Estimates for ideal, clean interfaces

Task: estimate the ML-estimated r2SCAN+rVV10 result for trigonal CaZn2P2(10-11) on top of cubic Si(100).
Answer: work of separation 1.16 J/m²

Task: estimate the ML-estimated r2SCAN+rVV10 result for cubic ThSe(100) on top of cubic BaS(100) (remark: this method failed a lab check: work of separation).
Answer: work of separation 0.31 J/m²

Task: estimate the ML-estimated r2SCAN+rVV10 result for hexagonal TaSi2(0001) on top of tetragonal Sr4P2O(101) (remark: this method failed a lab check: work of separation).
Answer: work of separation 1.46 J/m²

Q: What does ML-estimated r2SCAN+rVV10 give for Fm-3m LaS(100) on P41212 Ti5Si4(001)?
A: The work of separation is 1.7 J/m².

Task: estimate the ML-estimated r2SCAN+rVV10 result for Pmmn Ag3Sn(001) on P6/mmm LaCu2(10-10).
Answer: work of separation 2.18 J/m²

Task: estimate the ML-estimated r2SCAN+rVV10 result for Pnma Mg2SiO4(100) on Fdd2 Sr3P4(010).
Answer: work of separation 0.94 J/m²

Task: estimate the ML-estimated r2SCAN+rVV10 result for hexagonal LaZn5(0001) on top of trigonal PtTe2(0001).
Answer: work of separation 1.11 J/m²

Q: What does ML-estimated r2SCAN+rVV10 give for orthorhombic ZnSiN2(010) on top of rhombohedral Sb2Te3(0001)?
A: The work of separation is 0.45 J/m².

Q: What does ML-estimated r2SCAN+rVV10 give for trigonal Sb2Te(0001) on top of tetragonal TiAl(101)?
A: The work of separation is 1.29 J/m².

Q: What does ML-estimated r2SCAN+rVV10 give for hexagonal Mg(0001) on top of orthorhombic WTe2(001)?
A: The work of separation is 0.48 J/m².

Task: estimate the ML-estimated r2SCAN+rVV10 result for orthorhombic V2C(110) on top of cubic LiTl(100).
Answer: work of separation 2.57 J/m²

Q: What does ML-estimated r2SCAN+rVV10 give for cubic HfRu(110) on top of cubic LiBr(100) (remark: this method failed a lab check: work of separation)?
A: The work of separation is 0.55 J/m².

Q: What does ML-estimated r2SCAN+rVV10 give for cubic GaAs(100) on top of orthorhombic Sr2Si(001)?
A: The work of separation is 1.46 J/m².

Q: What does ML-estimated r2SCAN+rVV10 give for Pm-3m ZrRu(110) on Pnma Co2Si(100)?
A: The work of separation is 4.45 J/m².

Q: What does ML-estimated r2SCAN+rVV10 give for P63/mmc AlTi4N3(0001) on I4/mmm Sr4P2O(001) (remark: this method failed a lab check: work of separation)?
A: The work of separation is 1.39 J/m².

Q: What does ML-estimated r2SCAN+rVV10 give for orthorhombic Zr3AlN(001) on top of orthorhombic Ru5Si3(010)?
A: The work of separation is 4.17 J/m².

Q: What does ML-estimated r2SCAN+rVV10 give for P6222 NbSi2(0001) on Pm-3m ScAl3(111)?
A: The work of separation is 3.25 J/m².

Q: What does ML-estimated r2SCAN+rVV10 give for cubic Cr(110) on top of orthorhombic RuSb2(010) (remark: this method failed a lab check: work of separation)?
A: The work of separation is 2.57 J/m².

Task: estimate the ML-estimated r2SCAN+rVV10 result for cubic NdTe(100) on top of tetragonal FePt(001).
Answer: work of separation 2.45 J/m²

Task: estimate the ML-estimated r2SCAN+rVV10 result for Pm-3m ZrRu(110) on R-3c Ti2O3(11-20).
Answer: work of separation 3.07 J/m²

Q: What does ML-estimated r2SCAN+rVV10 give for cubic BaNbO3(100) on top of orthorhombic TaB(010)?
A: The work of separation is 3.05 J/m².

Q: What does ML-estimated r2SCAN+rVV10 give for cubic Ti2C(111) on top of SiC(100) [F-43m] (remark: this method failed a lab check: work of separation)?
A: The work of separation is 6.48 J/m².

Q: What does ML-estimated r2SCAN+rVV10 give for rhombohedral LiPb(10-11) on top of tetragonal PtS(112) (remark: this method failed a lab check: work of separation)?
A: The work of separation is 2.27 J/m².

Q: What does ML-estimated r2SCAN+rVV10 give for cubic Co2MnSi(110) on top of cubic TiRe(100)?
A: The work of separation is 4.8 J/m².